Output of a DFT surrogate for possibly hypothetical materials (not first-principles results):

At the ML-r2SCAN+rVV10 with HSE06 band edges level, a MgB2(10-11) (P6/mmm)/Si2N2O(110) (Cmc21) Schottky contact (remark: this method failed a lab check) shows a hole barrier height of 3.27 eV.
According to ML-r2SCAN+rVV10 with HSE06 band edges, Fm-3m Au(111) on P63/mmc MnTe(10-10) (remark: this method failed a lab check) has a hole barrier height of 0.21 eV.
At the ML-r2SCAN+rVV10 with HSE06 band edges level, a K(110) (Im-3m)/CuI(110) (F-43m) Schottky contact (remark: this method failed a lab check) shows a hole barrier height of 1.93 eV.
According to ML-r2SCAN+rVV10 with HSE06 band edges, a ZrTe(10-10) (P-6m2)/LaP(100) (Fm-3m) Schottky contact (remark: this method failed a lab check) has a hole barrier height of 0.11 eV.
According to ML-r2SCAN+rVV10 with HSE06 band edges, a CuAl(001) (C2/m)/Ba2ZnN2(001) (I4/mmm) Schottky contact (remark: this method failed a lab check) has a hole barrier height of 0.88 eV.
At the ML-r2SCAN+rVV10 with HSE06 band edges level, a Ti2AlC(0001) (P63/mmc)/LuNbO4(010) (C2/c) Schottky contact (remark: this method failed a lab check) shows a hole barrier height of 4.47 eV.
At the ML-r2SCAN+rVV10 with HSE06 band edges level, a Nb6C5(11-1) (C2/m)/MoS2(0001) (P63/mmc) Schottky contact (remark: this method failed a lab check) shows a hole barrier height of 1.00 eV.
At the ML-r2SCAN+rVV10 with HSE06 band edges level, a ZrTe2(0001) (P-3m1)/S(10-10) (P3121) Schottky contact (remark: this method failed a lab check) shows a hole barrier height of 0.89 eV.
At the ML-r2SCAN+rVV10 with HSE06 band edges level, a Ta2GaC(0001) (P63/mmc)/6H SiC(0001)A Schottky contact, fit 2 (remark: this method failed a lab check) shows a hole barrier height of 2.01 eV.
At the ML-r2SCAN+rVV10 with HSE06 band edges level, a Nb5N6(0001) (P63/mcm)/SiS2(100) (Ibam) Schottky contact (remark: this method failed a lab check) shows a hole barrier height of 2.77 eV.
At the ML-r2SCAN+rVV10 with HSE06 band edges level, an YH2(111) (Fm-3m)/AlGaAs2(112) (P-4m2) [zincblende (110)] Schottky contact (remark: this method failed a lab check) shows a hole barrier height of 1.03 eV.
At the ML-r2SCAN+rVV10 with HSE06 band edges level, an In(101) (I4/mmm)/AlGa3N4(010) (Cm) [wurtzite (11-20)] Schottky contact (remark: this method failed a lab check) shows a hole barrier height of 2.33 eV.
According to ML-r2SCAN+rVV10 with HSE06 band edges, an Ir2Si(001) (Pnma)/PbSe(100) (Fm-3m) Schottky contact (remark: this method failed a lab check) has a hole barrier height of 0.35 eV.
At the ML-r2SCAN+rVV10 with HSE06 band edges level, a Cu(111) (Fm-3m)/BaSiF6(10-10) (R-3m) Schottky contact (remark: this method failed a lab check) shows a hole barrier height of 6.15 eV.
According to ML-r2SCAN+rVV10 with HSE06 band edges, a Zr(0001) (P63/mmc)/As2O5(100) (P212121) Schottky contact (remark: this method failed a lab check) has a hole barrier height of 3.82 eV.
According to ML-r2SCAN+rVV10 with HSE06 band edges, a PrHg(100) (Pm-3m)/BiScO3(010) (Cc) Schottky contact (remark: this method failed a lab check; 4f levels left out) has a hole barrier height of 3.23 eV.
At the ML-r2SCAN+rVV10 with HSE06 band edges level, Fm-3m TiN(100) on P63/mmc MgMoN2(0001) (remark: this method failed a lab check) shows a hole barrier height of -0.20 eV.
According to ML-r2SCAN+rVV10 with HSE06 band edges, a Pt2Si(112) (I4/mmm)/AlInP2(001) (P-4m2) [zincblende (100)] Schottky contact (remark: this method failed a lab check) has a hole barrier height of 0.97 eV.
At the ML-r2SCAN+rVV10 with HSE06 band edges level, P63/mmc AuSn(10-11) on Pbam PbZrO3(001) (remark: this method failed a lab check) shows a hole barrier height of 2.60 eV.
At the ML-r2SCAN+rVV10 with HSE06 band edges level, R-3m Sb(0001) on Cmcm InPO4(001) (remark: this method failed a lab check) shows a hole barrier height of 2.22 eV.
According to ML-r2SCAN+rVV10 with HSE06 band edges, Pnma TiSi(110) on P-3m1 ZrSe2(0001) (remark: this method failed a lab check) has a hole barrier height of 0.64 eV.
At the ML-r2SCAN+rVV10 with HSE06 band edges level, I-4 Ni3P(100) on P4mm PbTiO3(100) (remark: this method failed a lab check) shows a hole barrier height of 2.15 eV.
At the ML-r2SCAN+rVV10 with HSE06 band edges level, a HoHg(111) (Pm-3m)/ZnPtF6(01-12) (R-3) Schottky contact (remark: this method failed a lab check; 4f levels left out) shows a hole barrier height of 3.26 eV.
According to ML-r2SCAN+rVV10 with HSE06 band edges, Pm-3m ScPt3(100) on P-421m BaS3(100) (remark: this method failed a lab check) has a hole barrier height of 1.16 eV.
According to ML-r2SCAN+rVV10 with HSE06 band edges, P-3m1 TiTe2(0001) on Aea2 Si2CN4(100) (remark: this method failed a lab check) has a hole barrier height of 2.14 eV.
At the ML-r2SCAN+rVV10 with HSE06 band edges level, a NbN(100) (Fm-3m)/4H SiC(11-20) Schottky contact (remark: this method failed a lab check) shows a hole barrier height of 1.39 eV.
At the ML-r2SCAN+rVV10 with HSE06 band edges level, a ThN(111) (Fm-3m)/Cr2O3(0001) (R-3c) Schottky contact (remark: this method failed a lab check) shows a hole barrier height of 3.31 eV.
At the ML-r2SCAN+rVV10 with HSE06 band edges level, a Zr5Si3(0001) (P63/mcm)/Cu2CdSiS4(010) (Pmn21) Schottky contact (remark: this method failed a lab check) shows a hole barrier height of 1.35 eV.
According to ML-r2SCAN+rVV10 with HSE06 band edges, P63/mmc CuS(0001) on R-3m RbTbSe2(0001) (remark: this method failed a lab check; 4f levels left out) has a hole barrier height of 0.14 eV.
According to ML-r2SCAN+rVV10 with HSE06 band edges, a TiW(110) (Fd-3m) [bcc (110)]/AgCuS(010) (Cmcm) Schottky contact (remark: this method failed a lab check) has a hole barrier height of 0.63 eV.
According to ML-r2SCAN+rVV10 with HSE06 band edges, a NdHg(111) (Pm-3m)/Mg2PN3(100) (Cmc21) Schottky contact (remark: this method failed a lab check; 4f levels left out) has a hole barrier height of 2.39 eV.
According to ML-r2SCAN+rVV10 with HSE06 band edges, a PtSn2(111) (Fm-3m)/Bi2Te2S(0001) (R-3m) Schottky contact (remark: this method failed a lab check) has a hole barrier height of 1.01 eV.